Estimated by a model fitted to DFT

According to surrogate HSE06, one H atom in an interstitial position and a single Ca atom replacing Ti side by side in tetragonal SrTiO3 has a binding energy (positive if they attract) (Ca_Ti(0) + H_i(+1) → Ca_Ti–H_i(+1)) of 0.13 eV.
According to ML-HSE06, one Sn atom in place of a host Mg atom and B on the Mg sublattice side by side in rock-salt MgO has a complex binding energy with E_F at the conduction band's bottom of 1.96 eV.